Estimated by a model fitted to DFT

| formula | symmetry | case | functional | remark | result |
|---|---|---|---|---|---|
| rock-salt MgO | - | Ga_Mg-Sc_Mg pair | ML-estimated HSE06 | - | binding energy (positive if they attract) (Ga_Mg(+1) + Sc_Mg(+1) → Ga_Mg–Sc_Mg(+2)) -0.41 eV |
| zinc-blende GaSb | - | nearest-neighbor pair of fluorine at an antimony site and aluminum replacing a gallium atom | ML-predicted HSE06 | - | charge-conserving binding energy for Al_Ga(0) + F_Sb(+2) → Al_Ga–F_Sb(+2) 0.37 eV |
| NiSi | - | Cd(Ni) diffusing via V(Ni), orthorhombic | ML-estimated r2SCAN | - | migration barrier 2.46 eV |
| germanium | - | Cr replacing a Ge atom next to a Ga_Ge substitution | estimated HSE06 | shallow levels aren't counted | distance of the 0/-1 level below the conduction band 0.67 eV |
| polar orthorhombic HfO2 | - | Ag on the Hf sublattice adjacent to a single Sc atom replacing Hf | ML-estimated HSE06 | shallow levels aren't counted | location of ε(+1/0) above the valence band edge 0.59 eV |
| rhombohedral perovskite LaAlO3 | - | iodine on the oxygen site next to nitrogen substituting for oxygen | estimated HSE06 | - | pair binding energy (I_O(+1) + N_O(+3) → I_O–N_O(+4)) 0.29 eV |
| beta-Ga2O3 | - | interstitial F and a single In atom replacing Ga side by side | estimated HSE06 | - | binding energy for E_F pinned at mid-gap 0.25 eV |
| orthorhombic Si2N2O | - | C_O substitution paired with Zn on the Si site | ML-estimated HSE06 | - | binding energy for C_O(+1) + Zn_Si(0) → C_O–Zn_Si(+1) 3 eV |
| cubic Sc2O3 | Ia-3 | C_O-Si_O pair | surrogate HSE06 | - | binding energy (positive if they attract) (Fermi level at the conduction band's bottom) -0.63 eV |
| β-Si3N4 | - | nearest-neighbor pair of Be in place of one Si atom and a Ba_Si substitution | ML-HSE06 | - | charge-conserving binding energy for Ba_Si(+1) + Be_Si(0) → Ba_Si–Be_Si(+1) 2.74 eV |
| monoclinic ZrO2 | - | substitutional Ag on the Zr site adjacent to the Na_Zr substitutional defect | surrogate HSE06 | shallow levels aren't counted | transition level above valence band (-1/-2) 1.03 eV |
| diamond cubic Si | - | iron interstitial beside a Bi_Si substitution | ML-HSE06 | - | binding energy (positive if they attract) (between neutral defects) 0.09 eV |
| 4H-SiC | - | complex of one Cl atom in place of a host C atom and substitutional Pd on the Si site at nearest-neighbour separation | ML-predicted HSE06 | - | binding energy (positive if they attract) (Cl_C(+3) + Pd_Si(-1) → Cl_C–Pd_Si(+2)) 2.39 eV |
| wurtzite AlN | - | extra H atom between lattice sites directly beside substitutional Fe on the Al site | surrogate HSE06 | shallow levels aren't counted | -1/-2 transition level relative to the CBM (downward) 1.41 eV |
| zinc-blende GaAs | - | single Sn atom replacing Ga and P on the As sublattice side by side | ML-HSE06 | - | binding energy evaluated at mid-gap 0.01 eV |
| cubic diamond (C) | - | interstitial vanadium atom neighboring a substitutional N impurity | surrogate HSE | - | pairing energy for N_C^{0} + vanadium_i^{1+} -> (N_C–vanadium_i)^{1+} (energy released on pairing) 3.05 eV |
| bixbyite In2O3 | - | Ca_In-Sn_In complex | surrogate HSE06 | - | binding energy (positive if they attract) (Ca_In(-1) + Sn_In(+1) → Ca_In–Sn_In(0)) 0.47 eV |
| hexagonal La2O3 | P-3m1 | Ge on the La sublattice immediately neighbouring the Ga-on-La substitution | ML-HSE06 | - | binding energy (positive if they attract) (Ga_La(0) + Ge_La(+1) → Ga_La–Ge_La(+1)) 0.38 eV |
| α-quartz SiO2 | - | complex of a K interstitial and an O interstitial | surrogate HSE06 | - | binding energy (positive if they attract) (between neutral defects) 5.04 eV |
| wurtzite GaN | - | B_Ga substitutional defect directly beside the C_i defect | ML-HSE06 | - | binding energy (positive if they attract) (B_Ga(0) + C_i(0) → B_Ga–C_i(0)) 1.73 eV |
| tetragonal SrTiO3 | I4/mcm | nearest-neighbour configuration of As on the Ti sublattice and Na at an interstitial site | ML-predicted HSE06 | - | binding energy (positive if they attract) (As_Ti(+1) + Na_i(+1) → As_Ti–Na_i(+2)) 0.04 eV |
| θ-Al2O3 | - | complex of a Hf_Al substitution and a Be atom at an interstitial site | ML-predicted HSE06 | shallow levels aren't counted | E(+1/0) − E_VBM 5.54 eV |
| rutile TiO2 | - | nearest-neighbour configuration of one Na atom in place of a host Ti atom and one I atom in place of a host O atom | estimated HSE06 | - | binding energy of the complex formed via I_O(+1) + Na_Ti(-3) → I_O–Na_Ti(-2) 0.54 eV |
| bixbyite Y2O3 | - | I_O–V_O pair in charge state +1 | ML-HSE06 | - | migration barrier 3.13 eV |